Ru(0001) on ZnAl2O4(001) (spinel structure)
functional: ML-r2SCAN+rVV10 with HSE06 band edges
n-SBH: 2.68 eV

TlAlHfSe₅ (thallium aluminum hafnium selenide) [Cmcm]
functional: ML-r2SCAN+rVV10
ΔEf: -0.98 eV/atom

Ca₂Cu₃Zn₈Al₆ intermetallic [R3̄m]
functional: ML-r²SCAN
ρ(300 K): 14.8 μΩ·cm

interface of β-Al₀.₅In₀.₅GaO₃ with β-AlIn₀.₂₅Ga₀.₇₅O₃ on a (010) β-Al₀.₅Ga₁.₅O₃ substrate
functional: an ML model of a dielectric-dependent hybrid+SOC
remark: this method failed a lab check
hole barrier from β-Al₀.₅In₀.₅GaO₃ into β-AlIn₀.₂₅Ga₀.₇₅O₃: 0.32 eV

GdCrIrO6 [Cc]
functional: ML-HSE06
predicted energy band gap: 1.48 eV

amorphous Ge15Ga18S55Te12
functional: an ML model of a learned potential
ρ: 3.43 g/cc

Na₂₁I₃Br₂Cl₄O₆ [P1]
functional: ML-HSE06
predicted energy band gap: 3.34 eV

Zn5Si28P4 [P2/m], at 300 K
functional: ML-r2SCAN+rVV10
isotopically pure κph: 12.3 W/m·K